Machine-learning estimates, not calculations

Compound & Functional & Remark & Work of separation [J/m²] \\
\hline
F-43m SiC(110) on P4/nmm SrHCl(001) & ML-estimated r²SCAN+rVV10 & - & 0.36 \\
orthorhombic PdGe (111) covered by anti-ThCr2Si2-type Gd$_{2}$BiO$_{2}$ (101) & ML-estimated r²SCAN+rVV10 & - & 1.46 \\
orthorhombic SrSn (111) covered by cubic PtSn$_{2}$ (111) & ML-estimated r²SCAN+rVV10 & - & 1.23 \\
hexagonal NbSi$_{2}$ (10$\bar{1}$0) covered by hexagonal YB$_{2}$ (10$\bar{1}$1) & ML-estimated r²SCAN+rVV10 & - & 3.37 \\
antifluorite Na$_{2}$Te (111) covered by hexagonal LaCu$_{2}$ (0001) & ML-estimated r²SCAN+rVV10 & this method failed a lab check: work of separation & 0.6 \\
Nb (110) on In$_{2}$O$_{3}$ (0001) (corundum type) & ML-estimated r²SCAN+rVV10 & this method failed a lab check: a work of adhesion's change between two substrates & 3.47 \\
rhombohedral CaPtF$_{6}$ (01$\bar{1}$2) covered by β-TeO$_{3}$ (0001) & ML-estimated r²SCAN+rVV10 & - & 0.41 \\
Fm-3m LaSb(100) on R-3 CaSnO3(0001) & ML-estimated r²SCAN+rVV10 & this method failed a lab check: work of separation & 0.72 \\
cubic ZrN (100) covered by orthorhombic TiSi (210) & ML-estimated r²SCAN+rVV10 & - & 1.74 \\
rhombohedral Ti$_{8}$C$_{5}$ (0001) covered by cubic LaRu$_{2}$ (111) & ML-estimated r²SCAN+rVV10 & - & 3.27 \\
trigonal Se (10$\bar{1}$0) covered by cuprite Cu$_{2}$O (111) & ML-estimated r²SCAN+rVV10 & - & 0.84 \\
bcc Nb (100) covered by orthorhombic FeB (110) & ML-estimated r²SCAN+rVV10 & - & 4.08 \\
tetragonal Si$_{3}$Ge (112) [diamond structure (110)] covered by cubic K$_{2}$O (110) & ML-estimated r²SCAN+rVV10 & - & 1.75 \\
hexagonal ZnO (10$\bar{1}$0) covered by Td-WTe$_{2}$ (001) & ML-estimated r²SCAN+rVV10 & this method failed a lab check: work of separation & 0.45 \\
cubic DyH$_{2}$ (110) covered by cubic LuS (100) & ML-estimated r²SCAN+rVV10 & - & 1.01 \\
orthorhombic CsCuO (100) covered by trigonal Ti$_{6}$O (10$\bar{1}$0) & ML-estimated r²SCAN+rVV10 & this method failed a lab check: work of separation & 2.07 \\
cubic Nb$_{3}$Ge (110) covered by cubic LaRh$_{2}$ (110) & ML-estimated r²SCAN+rVV10 & - & 5.34 \\
SiO$_{2}$ (110) [I$\bar{4}$2d] covered by hexagonal V$_{2}$AlC (0001) & ML-estimated r²SCAN+rVV10 & this method failed a lab check: work of separation & 2.72 \\
Hf (0001) on C-terminated tungsten carbide-type WC (0001) & ML-estimated r²SCAN+rVV10 & this method has passed no lab check, and failed one on pairs that react & 8.07 \\
P63/mmc VP(10-10) on Pm-3m YPt3(110) & ML-estimated r²SCAN+rVV10 & - & 3.57 \\
Sr (111) on O-terminated delafossite-type PdCoO$_{2}$ (0001) & ML-estimated r²SCAN+rVV10 & this method has passed no lab check, and failed one on pairs that react & 4.67 \\
Cmcm CaTi2O4(001) on Pm-3m LaPb3(110) & ML-estimated r²SCAN+rVV10 & - & 1.27 \\
I4/mcm Mo5Ge3(110) on Fm-3m InTe(110) & ML-estimated r²SCAN+rVV10 & - & 2.08 \\
tetragonal Ir$_{3}$Si (001) covered by orthorhombic VB (111) & ML-estimated r²SCAN+rVV10 & - & 5.7 \\